TaCoPd in F-43m, #216, (Pd_Ta + Ta_Pd) defect complex, charge: 0; ML-r²SCAN; ΔE for site exchange of a nearby atom pair 1.4 eV
Ca8Al3 in P-1, #2, (Al_Ca + Ca_Al) defect complex, charge: 0; ML-r²SCAN; ΔE for site exchange of a nearby atom pair 1.5 eV
Rh3Sn in I4/mmm, #139, (Sn_Rh + Rh_Sn) defect complex, charge: 0; ML-r²SCAN; ΔE for site exchange of a nearby atom pair 1.6 eV
Ca6YCo(BO3)6 in R-3, #148, (Ca_Y + Y_Ca) defect complex, charge: 0; ML-r²SCAN; ΔE for site exchange of a nearby atom pair 0.5 eV
La2CoAgAs2O2 in P-4m2, #115, (Ag_Co + Co_Ag) defect complex, charge: 0; ML-r²SCAN; ΔE for site exchange of a nearby atom pair 0.1 eV
FeSn3 in I41/acd, #142, (Fe_Sn + Sn_Fe) defect complex, charge: 0; ML-r²SCAN; ΔE for site exchange of a nearby atom pair 2.1 eV
In2Ge2O7 in C2/m, #12, (In_Ge + Ge_In) defect complex, charge: 0; ML-r²SCAN; ΔE for site exchange of a nearby atom pair 2.8 eV
LiVRhGa in F-43m, V and Li on each other's sites, charge: 0; ML-r²SCAN; ΔE for site exchange of a nearby atom pair 1.2 eV
LaTaO4 in C2/c, #15, (La_Ta + Ta_La) defect complex, charge: 0; ML-r²SCAN; ΔE for site exchange of a nearby atom pair 3.5 eV
Sn10IrZn3 in P63/mmc, #194, (Zn_Sn + Sn_Zn) defect complex, charge: 0; ML-r²SCAN; ΔE for site exchange of a nearby atom pair 0.4 eV
NbSi in Pm-3m, #221, (Nb_Si + Si_Nb) defect complex, charge: 0; ML-r²SCAN; ΔE for site exchange of a nearby atom pair 1.9 eV
CaPb3O4 in Pm-3n, Pb and Ca on each other's sites, charge: 0; ML-r²SCAN; ΔE for site exchange of a nearby atom pair 0.7 eV
Ba2Ni(PO4)2 in P1, #1, (P_Ba + Ba_P) defect complex, charge: 0; ML-r2SCAN+U; ΔE for site exchange of a nearby atom pair 6.7 eV
Hf3MnIn9Ir in Cmm2, In and Hf on each other's sites, charge: 0; ML-r²SCAN; ΔE for site exchange of a nearby atom pair 1.1 eV
Ca2VN3 in Cmce, Ca and V on each other's sites, charge: 0; ML-r²SCAN; ΔE for site exchange of a nearby atom pair 5.2 eV
Ni2TiSb in P63/mmc, #194, (Ni_Sb + Sb_Ni) defect complex, charge: 0; ML-r²SCAN; ΔE for site exchange of a nearby atom pair 2.7 eV
PdPt3 in P4/mmm, #123, (Pd_Pt + Pt_Pd) defect complex, charge: 0; ML-r²SCAN; ΔE for site exchange of a nearby atom pair 0.1 eV
La15ZnSi2Sn9P6 in P-42m, #111, (Zn_P + P_Zn) defect complex, charge: 0; ML-r²SCAN; ΔE for site exchange of a nearby atom pair 1.0 eV
orthorhombic perovskite SrHfO3 in Pnma, #62, (Hf_O + O_Hf) defect complex, charge: 0; ML-r²SCAN; ΔE for site exchange of a nearby atom pair 10.6 eV
Au2In3Sn in P-4m2, #115, (In_Sn + Sn_In) defect complex, charge: 0; ML-r²SCAN; ΔE for site exchange of a nearby atom pair 0.0 eV
ScRh4As2 in P42/mnm, #136, (Rh_Sc + Sc_Rh) defect complex, charge: 0; ML-r²SCAN; ΔE for site exchange of a nearby atom pair 2.5 eV
Ag5Se3 in C2/m, #12, (Ag_Se + Se_Ag) defect complex, charge: 0; ML-r²SCAN; ΔE for site exchange of a nearby atom pair 1.3 eV
Y2ZrInN in Pca21, #29, (In_Zr + Zr_In) defect complex, charge: 0; ML-r²SCAN; ΔE for site exchange of a nearby atom pair 3.1 eV
CaPbCu2SnTe4 in P1, #1, (Sn_Pb + Pb_Sn) defect complex, charge: 0; ML-r²SCAN; ΔE for site exchange of a nearby atom pair 0.0 eV
YGa2 in P6222, #180, (Y_Ga + Ga_Y) defect complex, charge: 0; ML-r²SCAN; ΔE for site exchange of a nearby atom pair 3.4 eV
ZrCuAl2 in Cmcm, Al and Zr on each other's sites, charge: 0; ML-r²SCAN; ΔE for site exchange of a nearby atom pair 2.2 eV
RbSb(CO3)2 in C2/c, #15, (Rb_C + C_Rb) defect complex, charge: 0; ML-r²SCAN; ΔE for site exchange of a nearby atom pair 4.5 eV
BaAgF6 in R-3m, #166, (Ag_Ba + Ba_Ag) defect complex, charge: 0; ML-r²SCAN; ΔE for site exchange of a nearby atom pair 3.6 eV
Ga4Si2NiHgO12 in P-1, #2, (Ni_Hg + Hg_Ni) defect complex, charge: 0; ML-r²SCAN; ΔE for site exchange of a nearby atom pair 0.6 eV
Bi2CuTaO6 in Pbcn, #60, (Cu_Bi + Bi_Cu) defect complex, charge: 0; ML-r²SCAN; ΔE for site exchange of a nearby atom pair 1.5 eV
In3AsS4 in Pmn21, As and In on each other's sites, charge: 0; ML-r²SCAN; ΔE for site exchange of a nearby atom pair 1.3 eV
UCoGe in P63/mmc, #194, (Ge_Co + Co_Ge) defect complex, charge: 0; ML-r²SCAN; ΔE for site exchange of a nearby atom pair 1.6 eV